Machine-learning estimates, not calculations

Calculations on Mn on Sn's site next to interstitial vanadium (V, which isn't a vacancy) in rutile SnO2 (P42/mnm) with surrogate HSE06 hybrid DFT (remark: shallow levels aren't counted) yield a (+3/+2) thermodynamic transition level above the valence band edge of 0.89 eV. With ML-HSE06, we obtain for the Fe_Al-Zn_Al complex in 2H-AlN (remark: shallow levels aren't counted) a transition level above valence band (+1/0) of 0.23 eV. Calculations on the 1NN complex of one P atom in place of a host Si atom with an extra Na atom between lattice sites in 4H-SiC with ML-HSE06 (remark: shallow levels aren't counted) yield a ε(+2/0) above the valence band maximum of 2.74 eV. Calculations on substitutional fluorine on the oxygen sublattice paired with a W_Zr substitution in monoclinic ZrO2 with ML-HSE06 (remark: shallow levels aren't counted) yield a ε(+2/+1) referenced to the valence band edge of 3.28 eV.